Machine-learning estimates, not calculations

When a nearest-neighbor pair of a Cu_i interstitial and a vacant silicon site in low quartz (SiO2) is calculated with ML-predicted HSE06 (remark: shallow levels aren't counted), the +1/0 level, VBM-referenced is 2.57 eV.